# Output of a DFT surrogate (not first-principles results)

* P63/mmc VP(10-10) on R3c BaB2O4(11-20): ML-r2SCAN+rVV10 (remark: this method failed a lab check) work of separation 0.6 J m⁻²
* I-42d SiO2(110) on Pm-3m K3OI(100): ML-r2SCAN+rVV10 (remark: this method failed a lab check) work of separation 2.0 J m⁻²
* Fm-3m BaF2(111) on Fm-3m Cu(100), lattice match 2: ML-r2SCAN+rVV10 (remark: this method failed a lab check) work of separation 0.7 J m⁻²
* I41md NbP(001) on Fd-3m Si(100): ML-r2SCAN+rVV10 (remark: this method failed a lab check) work of separation 3.6 J m⁻²
* Fm-3m Co2MnSi(110) on Cmcm SnSe(010): ML-r2SCAN+rVV10 (remark: this method failed a lab check) work of separation 1.4 J m⁻²
* R-3m RbSmSe2(10-14) on Pnma LaBO3(011): ML-r2SCAN+rVV10 (remark: this method failed a lab check) work of separation 0.8 J m⁻²
* I-42d ZnGeP2(110) on P-1 In4Sn3O12(100), lattice match 2: ML-r2SCAN+rVV10 (remark: this method failed a lab check) work of separation 1.3 J m⁻²
* Fd-3m YNi2(111) on I4/m Hf5Te4(110): ML-r2SCAN+rVV10 (remark: this method failed a lab check) work of separation 2.0 J m⁻²
* Pnma HfSi(110) on Pbca ZnAs(010): ML-r2SCAN+rVV10 (remark: this method failed a lab check) work of separation 1.6 J m⁻²
* I41/amd Sn(101) on Pm-3m ZrIr3(100): ML-r2SCAN+rVV10 (remark: this method failed a lab check) work of separation 3.9 J m⁻²
* P4/nmm NdSF(001) on P4/mbm YB4(001): ML-r2SCAN+rVV10 (remark: this method failed a lab check) work of separation 1.6 J m⁻²
* R-3m B6P(10-11) on Fm-3m MgO(100): ML-r2SCAN+rVV10 (remark: this method failed a lab check) work of separation 0.4 J m⁻²
* Fm-3m HfC(100) on Pm-3m YbIn(111): ML-r2SCAN+rVV10 (remark: this method failed a lab check) work of separation 2.0 J m⁻²
* Fm-3m TiC(100) on P-6m2 InSe(0001): ML-r2SCAN+rVV10 (remark: this method failed a lab check) work of separation 0.4 J m⁻²
* Fm-3m Au(111) on P-3m1 CaMg2Bi2(0001): ML-r2SCAN+rVV10 (remark: this method failed a lab check) work of separation 1.4 J m⁻²
* Pbcn W2C(010) on Fm-3m NbC(100): ML-r2SCAN+rVV10 (remark: this method failed a lab check) work of separation 4.4 J m⁻²
* R3m BaTiO3(11-20) on I41/amd LuPO4(110): ML-r2SCAN+rVV10 (remark: this method failed a lab check) work of separation 1.6 J m⁻²
* R-3m RbLaS2(0001) on R3m MoS2(0001): ML-r2SCAN+rVV10 (remark: this method failed a lab check) work of separation 0.2 J m⁻²
* Fd-3m HfW2(100) on R-3m NaTmS2(0001): ML-r2SCAN+rVV10 (remark: this method failed a lab check) work of separation 1.1 J m⁻²
* Pnma TiSi(110) on Fm-3m CrN(100): ML-r2SCAN+rVV10 (remark: this method failed a lab check) work of separation 2.1 J m⁻²
* Pmmn CuTe(001) on F-43m SiGe(110), lattice match 2: ML-r2SCAN+rVV10 (remark: this method failed a lab check) work of separation 0.4 J m⁻²
* Fd-3m Gd2Ti2O7(110) on Pnma LaAsTe(001): ML-r2SCAN+rVV10 (remark: this method failed a lab check) work of separation 0.9 J m⁻²
* Fm-3m LiI(100) on Pm-3m BaSnO3(110), lattice match 3: ML-r2SCAN+rVV10 (remark: this method failed a lab check) work of separation 0.8 J m⁻²
* I41/amd TaBO4(100) on Fd-3m CoCr2O4(110): ML-r2SCAN+rVV10 (remark: this method failed a lab check) work of separation 2.6 J m⁻²